{"formula": "NbGaTe2Rh4", "sg": "Immm", "xc": "ML-r2SCAN", "formation energy [eV/atom]": -0.47}
{"formula": "monoclinic LuSnO4", "sg": "#12", "xc": "ML-HSE06", "formation energy [eV/atom]": -2.28}
{"formula": "orthorhombic PrSeBr", "sg": "#59", "xc": "ML-r²SCAN+rVV10", "formation energy [eV/atom]": -2.16}
{"formula": "monoclinic SrSiC2O7", "sg": "#5", "xc": "ML-r2SCAN", "formation energy [eV/atom]": -2.26}
{"formula": "orthorhombic Cs3VS4", "sg": "#62", "xc": "ML-r²SCAN+rVV10", "formation energy [eV/atom]": -1.45}
{"formula": "KSiAsS4", "sg": "P21", "xc": "ML-r²SCAN+rVV10", "formation energy [eV/atom]": -0.80}
{"formula": "monoclinic Ti11Al8GaW7", "sg": "#10", "xc": "ML-r2SCAN", "formation energy [eV/atom]": -0.28}
{"formula": "Na2In4As2Pt3Au", "sg": "I23", "xc": "ML-r²SCAN+rVV10", "formation energy [eV/atom]": -0.47}
{"formula": "orthorhombic CoSe2", "sg": "#62", "xc": "ML-r2SCAN", "formation energy [eV/atom]": -0.31}
{"formula": "tetragonal Ca2Cu4GeAs3", "sg": "#115", "xc": "ML-r2SCAN", "formation energy [eV/atom]": -0.54}
{"formula": "Hf2ZrNbN", "sg": "P4/mmm", "xc": "ML-r2SCAN", "formation energy [eV/atom]": -0.77}
{"formula": "Na2HgSnS4", "sg": "I-42m", "xc": "ML-HSE06", "formation energy [eV/atom]": -0.72}